Learned estimates of DFT results.

Task: estimate the ML model of a dielectric-dependent hybrid + spin-orbit coupling result for β-Al₁.₂₅In₀.₅Ga₀.₂₅O₃/β-Ga₀.₇₅Al₁.₂₅O₃ (substrate: β-Al₀.₇₅In₀.₅Ga₀.₇₅O₃(001)) (remark: this method failed a lab check).
Answer: hole barrier from the first layer into the second 0.03 eV

Q: What does an ML model of a dielectric-dependent hybrid + spin-orbit coupling give for PbTi₀.₇₅Zr₀.₂₅O₃/NaSb₀.₅Ta₀.₅O₃ (substrate: PbHfO₃(001)) (remark: this method failed a lab check)?
A: The hole barrier from the first layer into the second is 1.26 eV.

Q: What does an ML model of a dielectric-dependent hybrid + spin-orbit coupling give for LaYO₃/Pb₀.₅Ba₀.₅SnO₃ (substrate: BaSnO₃(001)) (remark: this method failed a lab check)?
A: The hole barrier from the first layer into the second is 0.03 eV.

Q: What does an ML model of a dielectric-dependent hybrid + spin-orbit coupling give for Pb₀.₅Ca₀.₅SnO₃/LaScO₃ (substrate: BaSn₀.₅Ge₀.₅O₃(001)) (remark: this method failed a lab check)?
A: The hole barrier from the first layer into the second is 0.67 eV.